Output of a DFT surrogate for materials that may not exist (not simulated directly):

Crystal	Symmetry	Case	Theory	Remark	Result
Sb8Se3S9	P-1	Te_Se, growth conditions giving the lowest defect formation energy	ML-r²SCAN+rVV10 with HSE06 band edges	further charges may be stable	defect formation enthalpy with the Fermi energy at midgap 0.08 eV
Sb2SeGe2	R-3m	-	ML-r²SCAN+D4	-	elastic shear modulus 21.4 GPa
BaSi2-type barium digermanide	-	Si_Ge, growth conditions giving the lowest defect formation energy	ML-r²SCAN with HSE06 band edges	further charges may be stable	defect formation enthalpy with the Fermi energy at midgap 0.10 eV
Nb3Cu2Bi2	P4/nmm	-	ML-r²SCAN	-	bulk elastic modulus 49.0 GPa
MgBe3S4	P-43m	(100) surface, from the bulk band edges	ML-r²SCAN	-	valence band maximum below the vacuum level 6.30 eV
Al2Zn4Ag2S7O	I-42m	Al and Zn on each other's sites, charge: 0	ML-r²SCAN+rVV10	-	energy required to interchange two atoms on nearby lattice sites 0.70 eV
NaSi4As5	P21/m	(As_Si + Si_As) defect complex, charge: 0	ML-r²SCAN+rVV10	-	energy required to interchange two atoms on nearby lattice sites 1.05 eV
amorphous germanium-antimony (6 at.% Ge and 94 at.% Sb)	-	-	ML-r²SCAN+rVV10	a learned potential made the glass	mass density ρ_m 6.02 g/cm3